Q: What does ML-r2SCAN+rVV10 give for Ag3KTeS (P-1, no. 2)?
A: The volume is 24.6 Å³/atom.